Predictions of a model fitted to DFT for real and hypothetical materials (not first-principles results)

Zn3AlGaN4 (space group P63cm); ML-r²SCAN; predicted smallest valence-to-conduction band separation at the same k-point: 1.16 eV
Cs2SiI6 (space group Fm-3m, No. 225); ML-r²SCAN+rVV10; predicted smallest valence-to-conduction band separation at the same k-point: 0.51 eV
Sr6S5F7 (space group P1, No. 1); ML-HSE06; predicted smallest valence-to-conduction band separation at the same k-point: 2.92 eV
AlCd12B2P3S12 (space group P1, No. 1); ML-HSEsol; predicted smallest valence-to-conduction band separation at the same k-point: 2.03 eV
SrScAlTiO6 (space group R3, No. 146); ML-r²SCAN; predicted smallest valence-to-conduction band separation at the same k-point: 3.66 eV
ZnInAsTe (space group R3m); ML-HSE06+D3; predicted smallest valence-to-conduction band separation at the same k-point: 1.10 eV
H2PtO5 (space group C2/c, No. 15); ML-HSE06; predicted smallest valence-to-conduction band separation at the same k-point: 2.10 eV
Hg6H14AgClN2O4 (space group P21/m); ML-r²SCAN+rVV10; predicted smallest valence-to-conduction band separation at the same k-point: 1.66 eV
Nd2USe5 (space group Pnma); ML-HSE06 (remark: 4f levels left out); predicted smallest valence-to-conduction band separation at the same k-point: 1.35 eV
Ba3Si2O7 (space group I4/mmm, No. 139); ML-HSE06; predicted smallest valence-to-conduction band separation at the same k-point: 4.61 eV
Ca2AlTaO6 (space group P21/c, No. 14); ML-r²SCAN; predicted smallest valence-to-conduction band separation at the same k-point: 4.81 eV
InGaS2 (space group Cm); ML-HSE06+D3; predicted smallest valence-to-conduction band separation at the same k-point: 2.05 eV
La2(CN2)3 (space group C2/m, No. 12); ML-HSE06; predicted smallest valence-to-conduction band separation at the same k-point: 3.80 eV
Li4CrVO6 (space group C2); ML-HSE06; predicted smallest valence-to-conduction band separation at the same k-point: 2.96 eV
Sr2PtH6 (space group Cmce, No. 64); ML-r²SCAN; predicted smallest valence-to-conduction band separation at the same k-point: 1.79 eV
MgCd(PO4)F (space group C2/c, No. 15); ML-HSE06; predicted smallest valence-to-conduction band separation at the same k-point: 5.50 eV
CsAsSnS3 (space group C2/m, No. 12); ML-HSE06; predicted smallest valence-to-conduction band separation at the same k-point: 2.23 eV
Na2NiSnF8 (space group Cmmm, No. 65); ML-HSE06; predicted smallest valence-to-conduction band separation at the same k-point: 5.40 eV
MnSnInF6 (space group P-31c, No. 163); ML-HSE06; predicted smallest valence-to-conduction band separation at the same k-point: 3.52 eV
Ca6Si2N (space group Fm-3m); ML-GW (G0W0@r²SCAN); predicted smallest valence-to-conduction band separation at the same k-point: 0.97 eV
La2Fe4S8O (space group P43212, No. 96); ML-r²SCAN+U; predicted smallest valence-to-conduction band separation at the same k-point: 1.25 eV
Sc2AlSiNiN5 (space group Cmc21, No. 36); ML-HSE06; predicted smallest valence-to-conduction band separation at the same k-point: 2.45 eV
KNa2InF6 (space group Pca21, No. 29); ML-HSE06; predicted smallest valence-to-conduction band separation at the same k-point: 7.56 eV
Cs4H2ClBr (space group P2/m); ML-HSE06; predicted smallest valence-to-conduction band separation at the same k-point: 4.13 eV